Estimated by a model fitted to DFT

{"formula": "bixbyite In2O3", "sg": "Ia-3", "case": "complex of one F atom in an interstitial position and the P-on-In substitution at nearest-neighbour separation", "xc": "estimated HSE06", "binding energy (positive if they attract) (Fermi level at the conduction band's bottom) [eV]": 1}
{"formula": "zinc-blende GaP", "case": "Ta on the Ga sublattice directly beside the Cu_i defect", "xc": "ML-HSE06", "binding energy (positive if they attract) (Ta_Ga(0) + Cu_i(+1) → Ta_Ga–Cu_i(+1)) [eV]": 0.51}
{"formula": "GaN", "case": "O_int(-2), wurtzite", "xc": "estimated r2SCAN", "hopping barrier for long-range diffusion [eV]": 1.62}
{"formula": "α-quartz GeO2", "sg": "P3121", "case": "F_O substitution paired with Li on the Ge site", "xc": "estimated HSE06", "energy released by the reaction F_O(+1) + Li_Ge(-1) → F_O–Li_Ge(0) [eV]": 2.49}
{"formula": "wurtzite AlN", "case": "nearest-neighbor pair of a Li_i interstitial and an O_N substitution", "xc": "surrogate HSE06", "binding energy evaluated at mid-gap [eV]": -0.7}
{"formula": "cubic GaSb", "case": "complex of Ti in place of one Ga atom and Ti in place of one Ga atom", "xc": "estimated HSE06", "binding energy of the 0 complex [eV]": -0.12}
{"formula": "β-Ga2O3", "case": "Cd_Ga substitution beside substitutional beryllium on the gallium sublattice", "xc": "ML-predicted HSE06", "binding energy of the complex formed via Be_Ga(0) + Cd_Ga(-1) → Be_Ga–Cd_Ga(-1) [eV]": 0.28}
{"formula": "Hf0.5Zr0.5O2 in hafnia's polar orthorhombic form, with Hf and Zr in alternate (001) planes", "case": "In substituting for Zr next to a V_O vacancy", "xc": "ML-HSE06", "energy gain upon In_Zr(-1) + v_O(-2) → In_Zr–v_O(-3) [eV]": 0.9}
{"formula": "ZrO2", "sg": "P42/nmc", "case": "N migration by the interstitial mechanism, tetragonal, charge +1", "xc": "estimated HSE06", "migration barrier [eV]": 1.54}
{"formula": "α-quartz SiO2", "case": "S on O's site next to Sc on Si's site", "xc": "estimated HSE06", "remark": "shallow levels aren't counted", "charge transition level (+1/0) below the conduction band minimum [eV]": 5.59}
{"formula": "cubic BN", "case": "substitutional C on the B sublattice next to Ni replacing a B atom", "xc": "ML-predicted HSE06", "binding energy (positive if they attract) (C_B(+1) + Ni_B(-2) → C_B–Ni_B(-1)) [eV]": 1.86}
{"formula": "CaF2", "case": "As_i in charge state -1, fluorite-type", "xc": "ML-predicted r2SCAN", "activation energy for migration [eV]": 0.65}